According to ML-DFT (r2SCAN), Cd5KNb2O18Ta4 (Pmmm) has a density of 7.79 g/cm³. At the ML-DFT (r2SCAN) level, Zr3Cu2Pd3Au14 (I4mm) shows a density of 15.3 g/cm³.